Predictions of a model fitted to DFT.

ML-HSE06 with spin–orbit coupling run on Al0.5Ga0.5P/In0.75Al0.25P heterostructure, strained to Ge (110) (remark: this method failed a lab check) finished: valence band offset ΔE_v (positive if lower in In0.75Al0.25P) = -0.1 eV